Approximate values: calculated results with some random noise added.

Approximate HSE06 association energy (neutral defects, positive if bound) for the Zr_Hf-Si_Hf associate in HfO₂ (hafnium(IV) oxide) (Pca2₁): -0.13 eV.
Method: approximate HSE06; property: association energy (neutral defects, positive if bound); structure: the Mo_In-C_O associate in bixbyite diindium trioxide (remark: a level of C_O–Mo_In may be missing); value: 1.95 eV.
Approximate HSE06 | the P_Si-As_Si associate in elemental silicon-I | association energy (neutral defects, positive if bound) | 0.65 eV
The approximate HSE06 value of the association energy (neutral defects, positive if bound) for the Oᵢ-Hᵢ associate in ordered Hf₀.₅Zr₀.₅O₂ (Pc, alloy with ordered site occupancy) is 2.31 eV.
Q: What is the approximate HSE06 association energy (neutral defects, positive if bound) for P on Si's site next to interstitial O in alpha-quartz SiO2 (P3221)? A: 4.43 eV.
For the O_C-B_C associate in 3C-carborundum, the association energy (neutral defects, positive if bound) at the approximate HSE06 level of theory is about 2.49 eV.
Approximate HSE06 puts the association energy (neutral defects, positive if bound) for the S_O-In_Hf associate in monoclinic hafnium(IV) oxide (P2₁/c) (remark: a level of In_Hf–S_O may be missing) at about 1.4 eV.
In the case of the P_Si-Al_Si associate in 4H-carborundum, the association energy (neutral defects, positive if bound) from approximate HSE06 is 3.5 eV.
We report the approximate HSE06 association energy (neutral defects, positive if bound) for Au on Si's site next to P on Si's site in diamond cubic Si (Fd-3m) as about 1.0 eV.
As for B on Ge's site next to a vacancy of Ge in zinc-blende SiGe (F-43m, an ordered alloy) (remark: B_Ge–v_Ge(0) can rearrange into a lower defect; v_Ge(0) can rearrange into a lower defect), the association energy (neutral defects, positive if bound) with approximate HSE06 comes out at -0.1 eV.
Method: approximate HSE06; property: association energy (neutral defects, positive if bound); structure: the Sn_Ga-F_O associate in β-gallium sesquioxide (C2/m); value: about -0.49 eV.
